Estimates, from a fitted model

Columns: ML-estimated Young modulus [gigapascals]; ML-estimated melting point [K]; ML-estimated Debye temperature θ_D [kelvins]; ML-estimated enthalpy of formation [eV/atom]
tetragonal Nb5Pt4 [P41212] is 272 2100 312 -0.55
VCr2IrO8 is 235 1700 548 -1.94
Ta2Ti2Ge3N is 273 2100 398 -0.81
KInGe is 43.0 870 207 -0.26
C16H14IN2.99Li0.01O2 is 12.9 510 245 -0.04
Ti0.5Zr0.5B2 is 547 3400 1042 -1.08
RuSi2 is 274 1800 600 -0.50
V7Rh is 175 1900 426 -0.20
Mg3Be2Ge5N10 is 267 1800 717 -0.77
Zr2IrC is 210 2400 352 -0.91
orthorhombic Ca2YMn3O7 [Pmmm] is 174 1900 492 -2.81
Nb3.6Co9.4 is 250 1600 438 -0.16
Fe13Ni126 is 224 1700 454 -0.06
Hf1.7Ni2Sn1.3 is 191 1700 311 -0.60
La3AgGeSe7 is 72 1500 226 -1.58
Pd0.02Rh0.98 is 353 2100 487 0.01
W0.87Nb0.13Se2 is 83 1600 224 -0.64
cubic Nd6Ni6P17 [I-43m] is 163 1500 410 -0.96
ZrTiCuN is 223 1800 444 -1.05
Ti2Ge is 216 2200 484 -0.65
orthorhombic Ag2S3 [Cmc21] is 28.6 710 178 -0.07
cubic TiZrSN [Fm-3m] is 265 2500 566 -1.81
Ti2Ta2C3N is 496 3400 679 -1.09
Hf3C2Si is 320 3000 461 -0.99